Surrogate-model predictions

According to ML-predicted r2SCAN+rVV10, CoSn$_2$(110) [I4/mcm] on Ti$_2$AlC(0001) [P6$_3$/mmc] has an ideal work of separation of 3.56 J/m2.
According to ML-predicted r2SCAN+rVV10, TiRe(110) [Pm$\bar{3}$m] on IrSi(101) [Pnma] has an ideal work of separation of 5.66 J/m2.
At the ML-predicted r2SCAN+rVV10 level, Im-3m Mo(110) on I4/mmm K2UO4(001) (remark: this method failed a lab check: work of separation) shows an ideal work of separation of 0.63 J/m2.
According to ML-predicted r2SCAN+rVV10, IrO$_2$(101) [P4$_2$/mnm] on CaO$_2$(001) [I4/mmm] (remark: this method failed a lab check: work of separation) has an ideal work of separation of 0.94 J/m2.
According to ML-predicted r2SCAN+rVV10, ZrC(110) covered by La(111) (remark: this method has passed no lab check, and failed one on pairs that react) has an ideal work of separation of 3.43 J/m2.
At the ML-predicted r2SCAN+rVV10 level, Fm-3m Al(111) on P-3m1 Er2O2Se(0001) (remark: this method failed a lab check: work of separation) shows an ideal work of separation of 1.19 J/m2.
At the ML-predicted r2SCAN+rVV10 level, Pt$_2$Si(100) [I4/mmm] on ZnS(10$\bar{1}$0) [P6$_3$mc] [4H polytype] (remark: this method failed a lab check: work of separation) shows an ideal work of separation of 1.25 J/m2.
At the ML-predicted r2SCAN+rVV10 level, YB$_6$(110) [Pm$\bar{3}$m] on Cr(110) [Im$\bar{3}$m] shows an ideal work of separation of 3.55 J/m2.